| Formula | Space group | System | Theory | Result |
|---|---|---|---|---|
| Ag2Mo4O13 | P-1 | - | ML-r2SCAN with spin–orbit coupling | linear-in-k valence-band spin-splitting parameter 0.000 eV Å |
| HfAu2Ga5 | C2/m | - | ML-r2SCAN meta-GGA | optical dielectric constant (real part, 633 nm) -4 |
| SrCu2Ni2IrRh6 | P4mm | - | ML-r2SCAN meta-GGA | DOS at E_F 0.9 per eV per atom |
| ScHf4P5 | I4/m | - | ML-r2SCAN meta-GGA | smallest principal plasma frequency 5.6 eV |
| TbPt2Si2 | I4/mmm | - | ML-r2SCAN meta-GGA | elastic constant C44 73 GPa |
| Bi6TeO12 | Pmc21 | - | ML-r2SCAN meta-GGA | estimated logarithmic volume derivative of the minimum direct bandgap 0.6 eV |
| Sr8AgAs5 | I-4 | - | ML-r2SCAN+rVV10 | Debye temperature (Θ_D) 240 K |
| Ag2CdSnSeS3 | Cm | substitutional chromium impurity at the silver site (CrAg) | ML-r2SCAN+rVV10, against HSE06's band edges | distance of the deepest charge transition level from the closer band edge 0.33 eV |
| Cr4Nb2O9 | P-3c1 | - | ML-r2SCAN+U | effective mass of electrons in the (001) plane 4 m₀ |
| La3Lu2NbO10 | I41/a | (101) surface | ML-r2SCAN meta-GGA | estimated surface band gap 3.3 eV |
| La2ScIn2 | Pm | - | ML-r2SCAN meta-GGA | color coordinate L* 77 |
| Sc16TiIn3PdPt3 | P4/mmm | - | ML-r2SCAN meta-GGA | interband ε_2 at 2 eV 16 |
| Cs2UNbGe5Pt7 | R3m | - | ML-r2SCAN meta-GGA | (ρλ)_max (worst transport axis) 178 ×10⁻¹⁶ Ω m² |
| Fm-3m NbN(100) on F-43m BN(110) | - | - | ML-r2SCAN+rVV10 | dipole-induced potential shift at the interface -1.8 eV |
| Rb2GaAlSn4 | C2 | - | ML-r2SCAN meta-GGA | ΔE to next CB 0.3 eV |
| Rb2GdYO4 | P2/m | - | ML-r2SCAN shifted to the HSE06 gap | ideal solar conversion efficiency of a 0.5 micron thick PV cell without phonon-assisted absorption 0 % |
| Cu2BS3 | Cmc21 | - | ML-r2SCAN meta-GGA | reflectance (λ = 650 nm) 9 % |
| CuCo2(PO4)2 | P-1 | - | ML-r2SCAN+U | Curie-Weiss temperature θ_CW -38 K |
| Sr3Mn4SbHO12 | P21/c | - | ML-r2SCAN+U shifted to the HSE06 gap | photon energy at which the direct absorption coefficient reaches 10 μm⁻¹ 3.5 eV |
| Sr2Pd4InRh3 | P-4m2 | - | ML-r2SCAN meta-GGA | reflectance (λ = 650 nm) 61 % |
| BaAuAl2Ge | P4mm | - | ML-r2SCAN meta-GGA | spectral width of the hyperbolic regime 0.00 eV |
| UPt6Al | P4/mmm | - | ML-r2SCAN meta-GGA | cohesive energy (E_coh) 6.2 eV atom⁻¹ |
| Rb3Mg2Br2F5 | I4/mmm | - | ML-r2SCAN+rVV10 | conduction-band density-of-states effective mass 0.5 m₀ |
| PrH2Cl | R-3m | - | ML-r2SCAN+rVV10 | phonon contribution to the Helmholtz free energy (T = 100 K) 103 meV/atom |